Properties predicted by machine learning for known or invented materials.

Pt host with La solute at T = 650 K by ML-r2SCAN → segregation free energy at grain boundaries (ΔF_seg) -1.4 eV
K in Ti at 700 K by ML-r2SCAN → segregation free energy at grain boundaries (ΔF_seg) -0.5 eV
Ti host with O solute at T = 850 K by ML-r2SCAN → segregation free energy at grain boundaries (ΔF_seg) -0.1 eV
Au host with Mn solute at T = 600 K by ML-r2SCAN → segregation free energy at grain boundaries (ΔF_seg) 0.0 eV
Rh host with Cu solute at T = 700 K by ML-r2SCAN → segregation free energy at grain boundaries (ΔF_seg) -0.2 eV
Pd host with Hg solute at T = 800 K by ML-r2SCAN → segregation free energy at grain boundaries (ΔF_seg) -0.2 eV
Pt host with W solute at T = 500 K by ML-r2SCAN → segregation free energy at grain boundaries (ΔF_seg) 0.0 eV
W host with Sb solute at T = 450 K by ML-r2SCAN → segregation free energy at grain boundaries (ΔF_seg) -1.8 eV
Ba in Ti at 450 K by ML-r2SCAN → segregation free energy at grain boundaries (ΔF_seg) -0.7 eV
Ta host with Tl solute at T = 550 K by ML-r2SCAN → segregation free energy at grain boundaries (ΔF_seg) -0.5 eV
Al host with F solute at T = 550 K by ML-r2SCAN → segregation free energy at grain boundaries (ΔF_seg) -0.8 eV
Na in Au at 600 K by ML-r2SCAN → segregation free energy at grain boundaries (ΔF_seg) -0.2 eV